Estimated by a model fitted to DFT

* tetragonal WSi2(001)/orthorhombic Co2Si(001) junction: estimated r2SCAN+rVV10 work of interfacial separation 4.1 J/m^2
* cubic Ca(110)/cubic CaSe(100) junction: estimated r2SCAN+rVV10 (remark: this method failed a lab check: work of separation) work of interfacial separation 0.5 J/m^2